crystal  space group  system  theory  remark  result
C$_{10}$H$_{10}$N$_4$O  #9  -  ML-r2SCAN+rVV10  without LO-TO splitting  top zone-centre optical mode 3346 cm⁻¹
Sr4Zr3Hf3O16  C2  -  ML-r2SCAN meta-GGA  -  bulk modulus 160 GPa
GaMnSi  #107  V$_{\mathrm{Ga}}$, at the defect's most favorable μ limit  ML-r2SCAN with HSE06 band edges  further charges may be stable  E$_{form}$ (E$_F$ at midgap) 1.5 eV
MgHgGe2Se4  I-42m  Al on Mg's site, in the growth that favours it most  ML-r2SCAN+rVV10 with HSE06 band edges  further charges may be stable  E$_{form}$ (E$_F$ at midgap) 0.1 eV